ML estimates for known or invented materials (not simulated directly)

formula & space group & case & method & remark & result \\
\hline
silicon carbide (110) [F-43m] on gallium arsenide (110) & - & - & ML-r²SCAN+rVV10 with HSE06 band edges & - & valence band discontinuity ΔE_v (positive if higher in SiC) -1.1 eV \\
Be5Ga2Si5Pt6 & Imm2, No. 44 & - & ML-r2SCAN & - & bulk modulus B_0 160 GPa \\
MnAl9VFe13 & Pm-3m, No. 221 & - & ML-r2SCAN & - & bulk modulus B_0 127 GPa \\
Ca2CdP2 & Cmc21, No. 36 & - & ML-r²SCAN+rVV10 & - & predicted band-gap energy 1.6 eV \\
Fe7Ru & Im-3m & - & ML-r²SCAN, quasi-harmonic to first order & - & r2SCAN-calculated average linear thermal expansivity at T = 300 K 10 10⁻⁶/K \\
Hf2Se3 & Cc & (001) surface & ML-RPBE & - & nitrogen adsorption energy calculated with the RPBE functional -1.2 eV \\
NaSb0.5Ta0.5O3/SrTi0.25Hf0.75O3 heterojunction, (001) orientation, at the in-plane lattice constant of NdGaO3 & - & - & an ML model of a dielectric-dependent hybrid with spin–orbit coupling & this method failed a lab check & valence band discontinuity ΔE_v (positive if higher in NaTa0.5Sb0.5O3) -0.5 eV \\
In0.5Al0.5As/AlAs on GaAs(110) & - & - & ML-HSE06 with spin–orbit coupling & this method failed a lab check & conduction band discontinuity ΔE_c (positive if higher in AlAs) 0.1 eV \\
SrPtGe(210) surface & Pnma, No. 62 & - & ML-r2SCAN & - & surface energy σ 0.8 J m⁻² \\
Cu2SnO4(101) surface & Imma, No. 74 & - & ML-r2SCAN & - & surface energy σ 1.1 J m⁻² \\
a-Si0.53Mg0.33Ba0.14O1.53 & - & - & ML-r²SCAN+rVV10 & a learned potential made the glass & per-atom formation energy -3.1 eV/atom \\
strontium sulfide (100) covered by Ti4O5(001) & - & - & ML-r²SCAN+rVV10 & this method failed a lab check & work of separation per unit area 0.7 J m⁻² \\
PbO & P4/nmm & Al on Pb's site & ML-HSE06 & further charges may be stable & (0/1−) CTL above the VBM 2.1 eV \\
Ga2Ge2O7 & P21/c, No. 14 & Ga self-interstitial, in the growth that favours it most & ML-r²SCAN with HSE06 band edges & further charges may be stable & formation energy with the Fermi level at midgap 0.5 eV \\
Ca3Sc4O9 & C2/m & - & ML-HSE06 & - & predicted band-gap energy 4.8 eV \\
SbAsTe3(100) surface & C2/m, No. 12 & from the bulk band edges & ML-HSE06 & - & IP 4.8 eV \\